# ML estimates

ML-r2SCAN+rVV10 run on monoclinic cesium rubidium chloride (Cs2RbCl15) (space group Cm, #8), (203) face finished: valence band maximum below the vacuum level = 6.56 eV
ML-r2SCAN+rVV10 run on a-Ga47Te18Se35 (remark: a learned potential made the glass) finished: formation energy per atom (E_form) = -0.46 eV per atom
an ML model of a dielectric-dependent hybrid+SOC run on YScO3/CaHfO3 on PbSnO3(001) (remark: this method failed a lab check) finished: valence band offset of YScO3 with respect to CaHfO3 = 0.56 eV
ML-r²SCAN run on tetragonal TmMg12Al8Ag5Au3 (space group I-4m2, #119) finished: Drude plasma frequency = 4.42 eV